Output of a DFT surrogate for possibly hypothetical materials (not calculations).

[ML-HSE06] RuO(TeO4) (space group Pnna): predicted energy band gap = 1.67 eV
[ML-r²SCAN] YLa gate electrode on amorphous ZrO2 (remark: a learned potential made the glass): work of separation W_sep without relaxation = 4.23 J/m²
[ML-r²SCAN] BeZrTeO6 (space group P312): r2SCAN high-frequency relative permittivity = 4.12
[ML-r²SCAN] TaTiPdAg (space group P2_1/c): modulus of rigidity (G) = 57 GPa
[ML-r²SCAN+rVV10 with HSE06 band edges] Pm-3m NdCd(100)/P2/c Lu2WO6(100) interface (remark: this method failed a lab check; 4f levels left out): n-type Schottky barrier height = 0.37 eV
[ML-r²SCAN with HSE06 band edges] SrTh(PO4)2 (space group P-1), Sm on Sr's site (remark: further charges may be stable; 4f levels left out): donor level (0/+1) above Ev = 5.69 eV
[ML-r²SCAN+rVV10] amorphous Zr41P32B27 oxide (remark: a learned potential made the glass): dens. = 3.53 g cm⁻³
[ML-r²SCAN] NbV gate electrode on amorphous Al2O3 (remark: a learned potential made the glass; this method failed a lab check): effective gate work function φm,eff = 3.81 eV
[ML-r²SCAN and r²SCAN+rVV10] Ti6Ge6Te7Se20 (space group Pnma): static relative permittivity = 15.0
[ML-r²SCAN+rVV10] SnS monolayer on a TiN(100) electrode: ideal work of separation (unrelaxed) = 0.74 J/m²
[ML-r²SCAN] Hf2Hg4Zn (space group R3m): predicted energy band gap = 0.00 eV
[ML-HSE06+D3] GaSBr (space group Pna2_1): predicted energy band gap = 3.98 eV
[ML-r²SCAN+rVV10] Pd(111)–N-ended tungsten carbide-structured TaN(0001) interface (remark: this method failed a lab check): work of separation W_sep = 2.79 J/m²
[ML-r²SCAN] Mg5Se4S (space group R3m): direction-averaged coefficient of linear thermal expansion (CLTE) at 300 K = 5.6 10⁻⁶/K
[ML-r²SCAN+rVV10] SrLaPd (space group Pnma): bulk modulus K = 34.5 GPa
[ML-r²SCAN] Ti2Se(PSe4)2 (space group P-1), (-211) surface, from the bulk band edges: IP = 5.76 eV
[ML-r²SCAN with HSE06 band edges] Hg2ZnS3 (space group Cmc21), Li on Hg's site (remark: further charges may be stable): acceptor level (-1/0) above Ev = 0.02 eV
[ML-r²SCAN+rVV10] PtS2 monolayer on a Td-MoTe2 electrode: ideal work of separation (unrelaxed) = 0.29 J/m²
[ML-HSE06] CaB12Si4O27 (space group P-3): optical dielectric constant = 2.57
[ML-r²SCAN, quasi-harmonic to first order] UCo6Ge4 (space group R-3m): direction-averaged linear expansion coefficient αL(300 K) computed with the r2SCAN functional = 12.5 10⁻⁶/K
[ML-r²SCAN] ThNb3 (space group Pm-3m), (211) surface: vacuum work function = 3.37 eV
[ML-r²SCAN+rVV10] Sb2Te3 monolayer on a ZrN(100) electrode: ideal work of separation (unrelaxed) = 1.27 J/m²
[ML-r²SCAN] ErAs on CdSe(0001): interface energy per unit area = -0.58 J/m²
[ML-r²SCAN and HSE06] Mg4MnSe5 (space group C2/m): optical dielectric constant = 6.21
[ML-r²SCAN+rVV10] RbTl7ZnHg3Cl16 (space group P3): effective hole mass = 3.05 m_0
[ML-PBE0] Ag2LiTaO4 (space group Pm-3n) (remark: without LO-TO splitting): maximum zone-center phonon frequency (no LO-TO splitting) = 848 cm-1
[ML-r²SCAN+rVV10] NaRhP2O7 (space group P2_1/c): CBM effective mass = 2.71 m_0
[ML-r²SCAN] TiO(OH)2 (space group P21/c), (111) surface, from the bulk band edges: IP = 7.42 eV
[ML-r²SCAN+rVV10 with HSE06 band edges] monolayer GeS on Os(0001) (remark: this method failed a lab check): n-type Schottky barrier height = 0.92 eV
[ML-r²SCAN+rVV10] melt-quenched amorphous Te0.52Nb0.48O1.363N0.584 (remark: a learned potential made the glass): dens. = 5.15 g cm⁻³
[ML-r²SCAN] ordered Cs0.5K0.5C(100) surface (space group Pnma): IP = 3.57 eV
[ML-r²SCAN] BaLaCu4 (space group P6/mmm): predicted energy band gap = 0.00 eV